Values estimated by a neural network for known or invented materials (not simulated directly)

ML-r²SCAN+rVV10 with HSE06 band edges predicts that a Hf$_2$S(0001) [P6$_3$/mmc] contact to B$_6$As(10$\bar{1}$1) [R$\bar{3}$m] (remark: this method failed a lab check) has a barrier height Φ$_{Bn}$ of 1.23 eV.
ML-r²SCAN+rVV10 with HSE06 band edges gives Pm-3m SrTl(110) on P-43m Cu3NbS4(110) (remark: this method failed a lab check) a barrier height Φ$_{Bn}$ of 0.57 eV.
ML-r²SCAN+rVV10 with HSE06 band edges gives a Co(10$\bar{1}$1) [P6$_3$/mmc] contact to Na$_2$PtO$_2$(011) [Immm] (remark: this method failed a lab check) a barrier height Φ$_{Bn}$ of 1.97 eV.
ML-r²SCAN+rVV10 with HSE06 band edges predicts that an Au(110) [Fm$\bar{3}$m] contact to AgScO$_2$(01$\bar{1}$2) [R$\bar{3}$m] (remark: this method failed a lab check) has a barrier height Φ$_{Bn}$ of 1.74 eV.
ML-r²SCAN+rVV10 with HSE06 band edges gives I4/mmm Hf3Te2(001) on R-3m RbHoS2(10-14) (remark: this method failed a lab check; 4f levels left out) a barrier height Φ$_{Bn}$ of 2.01 eV.
ML-r²SCAN+rVV10 with HSE06 band edges predicts that a Fe(100) [Im$\bar{3}$m] contact to BaO(100) [Fm$\bar{3}$m] (remark: this method failed a lab check) has a barrier height Φ$_{Bn}$ of 0.24 eV.
ML-r²SCAN+rVV10 with HSE06 band edges predicts that a Cr$_2$AlC(0001) [P6$_3$/mmc] contact to LaAlO$_3$(0001) [R$\bar{3}$c] (remark: this method failed a lab check) has a barrier height Φ$_{Bn}$ of 1.26 eV.
ML-r²SCAN+rVV10 with HSE06 band edges predicts that Fm-3m TiN(100) on P41212 TeO2(101) (remark: this method failed a lab check) has a barrier height Φ$_{Bn}$ of 1.18 eV.
ML-r²SCAN+rVV10 with HSE06 band edges predicts that a Nb$_3$B$_4$(101) [Immm] contact to Ba$_2$SnO$_4$(001) [I4/mmm] (remark: this method failed a lab check) has a barrier height Φ$_{Bn}$ of 0.50 eV.
ML-r²SCAN+rVV10 with HSE06 band edges predicts that a HfSiS(001) [P4/nmm] contact to SrTiO$_3$(100) [Pm$\bar{3}$m] (remark: this method failed a lab check) has a barrier height Φ$_{Bn}$ of 1.34 eV.
ML-r²SCAN+rVV10 with HSE06 band edges gives an YMg(111) [Pm$\bar{3}$m] contact to NbBO$_4$(110) [I4$_1$/amd] (remark: this method failed a lab check) a barrier height Φ$_{Bn}$ of 0.45 eV.
ML-r²SCAN+rVV10 with HSE06 band edges predicts that a RuO$_2$(100) [P4$_2$/mnm] contact to LaCuO$_2$(01$\bar{1}$2) [R$\bar{3}$m] (remark: this method failed a lab check) has a barrier height Φ$_{Bn}$ of 2.64 eV.